Surrogate-model predictions

[surrogate HSE06 hybrid DFT] C-type scandium(III) oxide, Sc-Cr pair (Sc_O–Cr_i) (remark: shallow levels aren't counted): (0/-1) charge transition level above the VBM = 4.62 eV
[surrogate HSE06 hybrid DFT] elemental silicon, Br-K pair (Br_Si–K_i) (remark: shallow levels aren't counted): (+1/0) charge transition level above the VBM = 0.89 eV
[ML-HSE06 hybrid DFT] 4H-SiC (P63mc), Lu on C's site next to interstitial Cr (remark: shallow levels aren't counted): (+1/0) charge transition level above the VBM = 2.15 eV
[ML-HSE06 hybrid DFT] monoclinic zirconium oxide (P21/c), W-Ni pair (W_Zr–Ni_i) (remark: shallow levels aren't counted): (-1/-2) charge transition level above the VBM = 4.88 eV
[ML-predicted HSE06 hybrid DFT] baddeleyite-type hafnium dioxide, Mg-Fe pair (Mg_Hf–Fe_i) (remark: shallow levels aren't counted): (0/-1) charge transition level above the VBM = 3.02 eV
[estimated HSE06 hybrid DFT] 2H-tungsten(IV) sulfide, Ba-Mg pair (BaW–MgW) (remark: shallow levels aren't counted): (-1/-2) charge transition level above the VBM = 0.89 eV
[estimated HSE06 hybrid DFT] rutile (titanium(IV) oxide), Sb-vacancy pair (SbTi–VO) (remark: shallow levels aren't counted): (+3/+1) charge transition level above the VBM = 2.83 eV
[ML-HSE06 hybrid DFT] cubic zinc(II) sulfide, Sr-Be pair (Sr_Zn–Be_i) (remark: shallow levels aren't counted): (+2/0) charge transition level above the VBM = 2.54 eV